compound, method, remark, estimated E_Tauc [eV]
a-InGeTeS (atomic ratio In:Ge:Te:S = 16:41:21:22), ML-r²SCAN with HSE06's shift, a learned potential made the glass; this method failed a lab check, 0.40
amorphous Ti80Se20 oxide, ML-r²SCAN with HSE06's shift, a learned potential made the glass; this method failed a lab check, 3.93
a-In15.4Nb9.6Si9.3O65.7, ML-r²SCAN with HSE06's shift, a learned potential made the glass; this method failed a lab check, 4.16
a-SiSe (atomic ratio Si:Se = 14:86), ML-r²SCAN with HSE06's shift, a learned potential made the glass; this method failed a lab check, 1.63
a-Sn20.7Si12.7O66.7, ML-r²SCAN with HSE06's shift, a learned potential made the glass; this method failed a lab check, 3.13
amorphous Ca50Si28B22 oxide, ML-r²SCAN with HSE06's shift, a learned potential made the glass; this method failed a lab check, 6.27
a-KTe (atomic ratio K:Te = 42:58), ML-r²SCAN with HSE06's shift, a learned potential made the glass; this method failed a lab check, 1.37
a-Al34B6O60, ML-r²SCAN with HSE06's shift, a learned potential made the glass; this method failed a lab check, 5.83
amorphous Ta50Y26Nb24 oxide, ML-r²SCAN with HSE06's shift, a learned potential made the glass; this method failed a lab check, 4.52
a-Zr12Ti8.4Nb6.1Si5.8O67.7, ML-r²SCAN with HSE06's shift, a learned potential made the glass; this method failed a lab check, 4.34
a-Ba19.5Ge13.4Zn10.4O56.7, ML-r²SCAN with HSE06's shift, a learned potential made the glass; this method failed a lab check, 4.01
a-Al26Sr8.9Hf3.3Si2.4O59.3, ML-r²SCAN with HSE06's shift, a learned potential made the glass; this method failed a lab check, 5.72